formula  symmetry  system  method  remark  result
Ho2 S4 V1  C2/m  -  ML-r²SCAN  -  shear modulus 41.6 GPa
melt-quenched amorphous gallium-germanium-sulfur (13 at.% Ga, 2 at.% Ge and 85 at.% S)  -  -  ML-HSE06  a learned potential made the glass  predicted gap without tail states 2.48 eV
Al1 Se3 Si1  P3̄1m  substitutional antimony impurity at the selenium site  ML-r2SCAN+rVV10 with HSE06 band edges  further charges may be stable  transition level above valence band (+1/0) 1.09 eV
Fd-3m ScNi2(100) on Pm-3m ScF3(110), fit 2  -  -  ML-r2SCAN+rVV10 with HSE06 band edges  this method failed a lab check  electron barrier 1.66 eV
Cu2 Mg1 Si1 Te4(110) surface  I4̄2m  from the bulk band edges  ML-HSE06  -  ionization potential 5.68 eV
melt-quenched amorphous arsenic-antimony-sulfur (8 at.% As, 14 at.% Sb and 78 at.% S)  -  -  ML-r2SCAN+D3  a learned potential made the glass  predicted gap without tail states 1.71 eV
Au1 Ho1 Ru1(011) surface  Amm2  -  ML-RPBE  -  adsorption energy of C by RPBE 1.80 eV
MnMo/Al₂O₃ interface  -  -  ML-r²SCAN  a learned potential made the glass; this method failed a lab check  effective work function 4.04 eV
Hf2ZnC  R3m  -  ML-r²SCAN  -  mean linear thermal expansion at 300 K 7.9 ppm/K
Cl3 Li7 O2  I4/mmm  -  ML-r²SCAN  -  electronic permittivity by r2SCAN 2.89
Pt2 Si1 Sn1 Ti2  Pm  substitutional boron impurity at the silicon site, at the chemical potential limit most favorable to the defect  ML-r2SCAN with HSE06 band edges  further charges may be stable  formation energy with Fermi level in mid gap 2.69 eV
AlSb(110) contacted by Mo₂GaC(0001)  -  -  ML-r2SCAN+rVV10 with HSE06 band edges  this method failed a lab check  electron barrier 0.77 eV
yttrium arsenate  I4₁/amd  -  ML-HSE06  -  electronic permittivity 3.19
Cd1 Ga4 Sb4 Se1  R3m  substitutional vanadium impurity at the gallium site  ML-r2SCAN+rVV10 with HSE06 band edges  further charges may be stable  transition level above valence band (0/-1) 0.60 eV
Ba4Co2Cu2B3  P21/c  -  ML-r²SCAN  -  bulk modulus 37.2 GPa
melt-quenched amorphous SiC₀.₉₂₃ (mass density 2.513 g cm⁻³)  -  -  ML-r2SCAN+rVV10  a learned potential made the glass  formation energy 0.28 eV/atom
In₀.₂₅Al₀.₃₁₂₅Ga₀.₄₃₇₅As/AlAs interface, strained to GaAs (001)  -  -  ML-HSE06 + spin-orbit coupling  this method failed a lab check  hole barrier from the first layer into the second 0.51 eV
B in Mo at 550 K  -  -  ML-r²SCAN  -  free energy of segregation to grain boundaries -2.96 eV
Sc4CaRu5  P4/mmm  -  ML-r²SCAN  -  plasma frequency 6.30 eV
melt-quenched amorphous germanium-antimony-tellurium-selenium (6 at.% Ge, 8 at.% Sb, 78 at.% Te and 8 at.% Se)  -  -  an ML model of a learned potential  -  density 5.68 g/cm³
In2 Li9 N5(110) surface  P1̄  -  ML-r²SCAN  -  surface energy 0.83 J/m²
single-layer PdS₂/Cr(100) interface  -  -  ML-r2SCAN+rVV10 with HSE06 band edges  this method failed a lab check  electron barrier 1.39 eV
3C-SiC(001)/Nb₆C₅ interface  -  -  ML-r2SCAN with HSE06 band edges  this method failed a lab check  electron barrier 0.32 eV
CrB2 on BP(001)  -  -  ML-r²SCAN  -  interface energy 2.05 J/m²